Machine-learning estimates, not calculations

ML-estimated r²SCAN+rVV10 gives R-3m NaTmS2 (10-14) with a Fm-3m Pt (110) overlayer (remark: this method failed a lab check: work of separation) a work of separation of 2.1 J/m². ML-estimated r²SCAN+rVV10 predicts that Pm-3m TiRu(100) on Fm-3m Ir(111) has a work of separation of 5.8 J/m². ML-estimated r²SCAN+rVV10 gives Fm-3m Au (111) with a P4_2/mnm RuO2 (110) overlayer a work of separation of 1.2 J/m². ML-estimated r²SCAN+rVV10 predicts that P6/mmm NbAu2(10-10) on Fm-3m ZrN(100) has a work of separation of 2.7 J/m². ML-estimated r²SCAN+rVV10 predicts that I4/mcm Ni2B (101) with a P6_3/mmc Ti (0001) overlayer has a work of separation of 5.3 J/m². ML-estimated r²SCAN+rVV10 gives the Nb (110)–FeB-structured TiSi (210) interface (remark: this method has passed no lab check, and failed one on pairs that react) a work of separation of 3.7 J/m². ML-estimated r²SCAN+rVV10 gives Pm-3m Na3OCl (110) with a Pm-3m Pd3Sn (110) overlayer (remark: this method failed a lab check: work of separation) a work of separation of 1 J/m². ML-estimated r²SCAN+rVV10 gives P6/mmm HfB2 (0001) with a Pm-3m TiRe (110) overlayer a work of separation of 6.2 J/m². ML-estimated r²SCAN+rVV10 predicts that the Cd (0001)–rhombohedral oxyfluoride-structured YOF (0001) interface (remark: this method failed a lab check: a work of adhesion's change between two substrates) has a work of separation of 0.4 J/m². ML-estimated r²SCAN+rVV10 gives the V (110)–Ti-ended 211 MAX-structured Ti2SC (0001) interface (remark: this method has passed no lab check, and failed one on pairs that react) a work of separation of 4.6 J/m². ML-estimated r²SCAN+rVV10 gives Fd-3m Ge (111) with an I4/mmm ZrAl3 (001) overlayer (remark: this method failed a lab check: work of separation) a work of separation of 2.1 J/m². ML-estimated r²SCAN+rVV10 predicts that Fm-3m CeO2 (110) with a R3m BaTiO3 (11-20) overlayer has a work of separation of 1.6 J/m². ML-estimated r²SCAN+rVV10 gives P-31c Ti6O(10-10) on Cmcm CaTi2O4(001) a work of separation of 3.1 J/m². ML-estimated r²SCAN+rVV10 predicts that Im-3m K(100) on I4/mmm Y2BiO2(101) has a work of separation of 0.9 J/m². ML-estimated r²SCAN+rVV10 predicts that Fm-3m SrF2 (111) with a Pca2_1 HfO2 (100) overlayer has a work of separation of 1.1 J/m². ML-estimated r²SCAN+rVV10 gives I4/mmm Mn2Au (110) with an Im-3m Li (100) overlayer a work of separation of 1.8 J/m². ML-estimated r²SCAN+rVV10 predicts that I4/m Ga2Te5(100) on P-3m1 Sm2O2S(0001) has a work of separation of 0.3 J/m². ML-estimated r²SCAN+rVV10 gives R-3m B6As (0001) with a R-3m Y2C (0001) overlayer (remark: this method failed a lab check: work of separation) a work of separation of 3.4 J/m². ML-estimated r²SCAN+rVV10 gives Pb(111) on W-ended W2B(001) (CuAl2 structure) (remark: this method has passed no lab check, and failed one on pairs that react) a work of separation of 2.6 J/m². ML-estimated r²SCAN+rVV10 predicts that the Re (0001)–andalusite-structured Al2SiO5 (101) interface (remark: this method failed a lab check: a work of adhesion's change between two substrates) has a work of separation of 1 J/m². ML-estimated r²SCAN+rVV10 predicts that R-3m Al4C3 (0001) with a Fd-3m YPt2 (100) overlayer (remark: this method failed a lab check: work of separation) has a work of separation of 1.7 J/m². ML-estimated r²SCAN+rVV10 gives C2/m Hf2Te (001) with a Pm-3m RuAl (111) overlayer a work of separation of 2.8 J/m². ML-estimated r²SCAN+rVV10 predicts that P4/mmm TiAl (101) with an I4/mcm Ni2B (101) overlayer has a work of separation of 4.5 J/m². ML-estimated r²SCAN+rVV10 predicts that Pnnm PtGe2 (101) with a P6_3/mmc Ti2AlC (0001) overlayer has a work of separation of 4 J/m². ML-estimated r²SCAN+rVV10 gives P4/mmm K2PtCl4(100) on F-43m CdS(111)A a work of separation of 0.3 J/m². ML-estimated r²SCAN+rVV10 predicts that P6_3/mcm Nb5N6 (10-10) with a P4_2/n Nb3Si (100) overlayer has a work of separation of 4.5 J/m². ML-estimated r²SCAN+rVV10 predicts that the Ni (111)–wurtzite-structured GaN (10−10) interface (remark: this method failed its lab check) has a work of separation of 2.6 J/m². ML-estimated r²SCAN+rVV10 gives Pca2_1 CoAsS (120) with an Im-3m Mo (110) overlayer (remark: this method failed a lab check: work of separation) a work of separation of 2.7 J/m². ML-estimated r²SCAN+rVV10 predicts that Fm-3m PtIn2(111) on Fm-3m Fe3Si(111) has a work of separation of 2.6 J/m². ML-estimated r²SCAN+rVV10 predicts that P2_1/m Pt6Si5 (001) with a Cmcm ZrSi2 (010) overlayer has a work of separation of 3.5 J/m². ML-estimated r²SCAN+rVV10 predicts that P4mm BaTiO3 (210) with a P4/mmm MnPt (110) overlayer (remark: this method failed a lab check: work of separation) has a work of separation of 1.7 J/m². ML-estimated r²SCAN+rVV10 gives Fm-3m Au(111) on Pm-3m TmAu(110) a work of separation of 2.8 J/m².